ML-HSE06 + spin-orbit coupling gives the junction between In$_{0.4375}$Al$_{0.125}$Ga$_{0.4375}$P and Zn$_{0.1875}$Mg$_{0.8125}$S$_{0.875}$Se$_{0.125}$, (001) orientation, at the in-plane lattice constant of GaAs (remark: this method failed a lab check) a conduction band lineup (second layer measured from the first layer) of 0.2 eV.

ML-r2SCAN predicts that a dilute Si solute in In (space group I4/mmm) has a solution energy E$_{sol}$ (elemental solute reference) of 1.2 eV.

ML-r²SCAN and HSE06 gives KC$_{3}$H$_{3}$O$_{4}$N$_{2}$·H$_{2}$O (space group Pnnm, #58) an electronic dielectric constant of 2.3.

ML-r2SCAN predicts that CaFe$_{2}$Si$_{2}$ (space group I4/mmm, #139) has a room-temperature resistivity of 34 μΩ cm.

ML-r2SCAN predicts that the a-SiO$_{2}$/a-HfO$_{2}$ interface with B–Dy oxide interlayer (cation ratio 75:25) (remark: a learned potential made the glass; this method failed a lab check; the HfO2 is largely crystalline) has a ΔVt of -0.23 V.

ML-r²SCAN+rVV10 gives a-Al-P-Zr-O-N (cation ratio Al:P:Zr = 82:16:2, N/(N+O) = 0.23) (remark: a learned potential made the glass) a Young's modulus of 162 GPa.

ML-vdW-DF-cx predicts that BiS$_{3}$Sc (space group R3m, #160) has a heat of formation of -1.2 eV per atom.

ML-r2SCAN predicts that Sr3CuZn4 (space group Pmmn) has a heat of formation of -0.2 eV per atom.

ML-HSE06 gives K$_{2}$NpSe$_{4}$Sn (space group P2/m, #10) a predicted E$_{g}$ of 0.9 eV.

ML-r²SCAN+D3 gives a-Ge–As–Sb (15 at.% Ge, 40 at.% As and 45 at.% Sb) (remark: a learned potential made the glass) a predicted bandgap energy with band tails omitted of 1.1 eV.

ML-r2SCAN gives Y–W–Co–Mo amorphous alloy (40 at.% Y, 33 at.% W, 16 at.% Co and 11 at.% Mo) (remark: a learned potential made the glass; the modulus is about 15% above a fully relaxed glass's) a Young's modulus of 71 GPa.

ML-r²SCAN+rVV10 gives a film of Tc(10$\bar{1}$1) [P6$_{3}$/mmc] on CaS(100) [Fm$\bar{3}$m] (remark: this method failed a lab check) a separation work of 1.4 J/m^2.

ML-r2SCAN predicts that a (100) slab of Cr$_{2}$GeHfSi$_{2}$ (space group P4/mmm, #123) has an E$_{surf}$ of 1.5 J/m^2.

ML-r²SCAN+rVV10 gives a-SnLaGeO$_{x}$ (Sn:La:Ge = 46:35:19) (remark: a learned potential made the glass) a mass density ρ$_{m}$ of 6.1 g/cm^3.

ML-r²SCAN+rVV10 with HSE06 band edges gives HfSiS/ZrNCl monolayer (remark: this method failed a lab check) an n-type SBH of 0.3 eV.

ML-r²SCAN+rVV10 gives CsDy(C$_{2}$O$_{4}$)(SO$_{4}$)·H$_{2}$O (space group P2$_{1}$/c, #14) a m$_{e}$* of 8 m0.